Estimates, from a fitted model

Each compound, then its ML-estimated band gap [electron volts]
ordered AlAs0.8P0.2: 2.14
Cu0.1Ag0.9I (F-43m, No. 216): 2.70
Ca2.55Ba0.45Mn2O7: 1.46
Al0.64Ga0.36N: 4.83
KCl0.94Br0.06: 8.10
P1.92Cl0.08Cu2O7: 3.00
Nb2Sr9CN10O: 2.32
Ni0.85V2Se3.8S0.2: 0.30
Sr2HoOsS6: 0.95
KGe3N3: 2.83
Cs2AgBi0.7Sb0.3Br6: 2.14
Li0.2Ag0.8AlSe2: 2.65
Ag3SN0.94B0.06O3: 2.40
Na2MnSe1.98O0.02: 2.49
Tl3TbCl6: 3.76
CaCoEuSrO5: 1.88
Li0.26Zn0.74Ge1.1Ga0.9N3: 3.17
Na7Cd3Ag3S8: 2.46
AgNbV2O8: 2.08
Y1.74In0.26O3: 5.16
In0.23Al0.77As0.35P0.65: 2.22
Ca2N3Ta: 2.73
rubidium calcium chloride: 7.86
AlIO: 4.80